Rough figures, taken from calculations and perturbed at random.

When Pd hopping between interstitial positions in bulk 2H-WSe₂ (neutral charge state) is treated with approximate r²SCAN, the 2D migration barrier in the (0 0 1) plane is 0.51 eV.
Checked the approximate r²SCAN 2D migration barrier in the (1 0 0) plane for O hopping between interstitial positions in orthorhombic YF₃ (2- charge state) and got 1.18 eV.
Here the 3D migration barrier for N migration by the interstitial mechanism in CaF2 (Fm-3m, fluorite-type, charge -1, unpaired electrons: 2) is given by approximate HSE06 as 0.55 eV.
According to approximate HSE06, the 2D migration barrier in the (0 0 1) plane for Mn hopping between interstitial positions in hexagonal La₂O₃ (2+ charge state, unpaired electrons: 5) (remark: The lowest form's or the saddle's largest moves, in the smaller cell and then in HSE06, add up to over 0.8 Å, so HSE06's value is less sure) equals about 0.4 eV.
Estimated 3D migration barrier for Zn migration by the interstitial mechanism in GaSb (F-43m, zinc-blende, charge 0) (remark: At the lowest form or the saddle a carrier is only weakly bound, and spreads over much of the supercell) (approximate HSE06): about 1.53 eV.
